ML-r2SCAN+rVV10 with HSE06 band edges gives the LuVO$_{4}$(100)/CeO$_{2}$(111) interface a valence-band edge of the film above that of the substrate of -0.6 eV. ML-r2SCAN+rVV10 with HSE06 band edges predicts that the AlF$_{3}$(01-12)/Bi$_{12}$SiO$_{20}$(100) interface has a valence-band edge of the film above that of the substrate of -4.5 eV.